Surrogate-model predictions for real and hypothetical materials (not calculations)

When a-SiYON (30.3 at.% Si, 11.8 at.% Y, 16.8 at.% O and 41.1 at.% N) is calculated with ML-r2SCAN+rVV10 (remark: a learned potential made the glass), the formation energy is -1.85 eV/atom.

We ran ML-r2SCAN on Ge16PF31 (P1) and found that its hole mass is 8.4 m_e.